According to ML-HSE06, cuspidine-type Gd4Ga2O9 has a clamped-ion dielectric permittivity ε(∞) of 3.58.

According to ML-r2SCAN, the (013) surface of Sc2V5B4W7 (space group Immm) has a surface energy of 3.10 J m-2.

According to ML-HSE06, the (111) surface of Al2GeSe (space group I-42d) (from the bulk band edges) has an ionization potential of 5.40 eV.

At the ML-r2SCAN and r2SCAN+rVV10 level, BaLaAuTe3 (space group Cmcm) shows a low-frequency dielectric constant of 16.6.

At the ML-r2SCAN with HSE06 band edges level, AlAs(001) covered by YCu5 (remark: this method failed a lab check) shows an electron barrier height of 0.60 eV.

According to ML-r2SCAN, HfScAlO5 (space group P-1) has a me* of 2.11 m_0.

At the ML-r2SCAN level, amorphous copper-tantalum-phosphorus (84 at.% Cu, 10 at.% Ta and 6 at.% P) (remark: a learned potential made the glass; the modulus is about 15% above a fully relaxed glass's) shows a Young's modulus of elasticity of 98 GPa.

At the ML-r2SCAN+rVV10 level, monolayer α-In2Se3 (tetrahedral In down) on MoSi2(110) shows a rigid work of separation of 1.41 J m-2.

According to ML-r2SCAN+U and HSE06, Ca2TaVMoO9 (space group P21/m) has a clamped-ion dielectric permittivity ε(∞) of 5.37.

According to ML-r2SCAN, the (010) surface of Mo3Be2Al3 (space group Cmcm) has a WF of 4.41 eV.

At the ML-r2SCAN+U level, the (110) surface of WSi2O6 (space group C2/c) shows a surface energy of 1.01 J m-2.

According to ML-r2SCAN, ordered Mn2Ga0.5Al0.5 (space group P-1) has a formation enthalpy of -0.16 eV/atom.

According to an ML model of a learned potential, non-crystalline silicon-arsenic-selenium-sulfur (13 at.% Si, 19 at.% As, 61 at.% Se and 7 at.% S) has a density of 3.60 g/cm^3.

At the ML-r2SCAN+rVV10 level, non-crystalline Mg-doped HfO2 (4 cation % Mg) (remark: a learned potential made the glass) shows a density of 9.39 g/cm^3.

According to ML-r2SCAN+rVV10, Sn5F12 (space group P21/m) has an effective mass of holes of 3.12 m_0.

At the ML-r2SCAN level, the (100) surface of TaPaO5 (space group P21/c) shows a surface energy of 0.91 J m-2.

At the ML-r2SCAN+rVV10 level, P63/mmc Ti3Al(10-10) on P21/m ZrTe3(001), fit 2 (remark: this method failed a lab check) shows a work of separation of 2.11 J m-2.

At the ML-r2SCAN+D4 level, the (110) surface of Sn4SeS4 (space group I4/m) shows a WF of 4.75 eV.

At the ML-r2SCAN with HSE06's shift level, non-crystalline B-W-Si-P-O (cation ratio B:W:Si:P = 35:30:25:10) (remark: a learned potential made the glass; this method failed a lab check) shows an estimated band gap energy by the Tauc method of 4.46 eV.

At the ML-r2SCAN+rVV10 level, monolayer HfS2 on Cd(0001) shows a rigid work of separation of 0.52 J m-2.

At the ML-r2SCAN+U level, CaHfZnNi3O8 (space group P4122) shows a G-modulus of 63 GPa.

At the ML-r2SCAN level, crystalline Hf3TiN4 on amorphous HfSiO4 (remark: a learned potential made the glass) shows an unrelaxed work of adhesion of 0.92 J m-2.

According to ML-r2SCAN on a learned potential's paths, Ni vacancy migration in YNi4Ga (space group Cmmm) (path: the easiest) has a migration energy barrier of 1.10 eV.

According to ML-r2SCAN, the (121) surface of Zn8TeSe2S5 (space group I-4) has an ionization potential of 6.06 eV.